ML-r²SCAN gives tetragonal AlLa₄S₃ (I4/mmm, #139) a plasma frequency of 2.94 eV.
ML-r²SCAN predicts that cubic InCr₃Zn₁₄La₄ (F4̄3m, #216) has a plasma frequency of 2.08 eV.